BaSn0.25Ti0.75O3/BiGa0.25Sc0.75O3 heterostructure, (001) orientation, at the in-plane lattice constant of SrHfO3 by an ML model of a dielectric-dependent hybrid + spin-orbit coupling (remark: this method failed a lab check) => hole barrier from the first layer into the second -0.70 eV
Ba3Cd3Mg2 [P6_3/mcm, no. 193], (11-20) facet by ML-RPBE => adsorption energy of OH by RPBE -1.83 eV
PbFePa2O8 [I-4] by ML-HSE => predicted band gap 0.52 eV
C4KSe8Ta6Ti2 [P-3m1, no. 164] by ML-r²SCAN => energy of formation -1.03 eV per atom
Bi5Ge2Hg2Sb5 [Amm2, no. 38] by ML-HSE => predicted band gap 0.00 eV
HgMg2S3 [Cc, no. 9], Hg_Mg + Mg_Hg antisite pair, charge: 0 by ML-r²SCAN+rVV10 => energy to exchange two nearby atoms 0.02 eV
Cd2Fe3In2Ta6Ti3 [F-43m, no. 216], (111) facet by ML-r²SCAN => surface energy 1.95 J/m²
a-Zr0.9Ti0.1O1.71N0.19/AlGaAs2 stack by ML-r²SCAN with hybrid band edges (remark: a learned potential made the glass; this method failed a lab check) => electron barrier 0.44 eV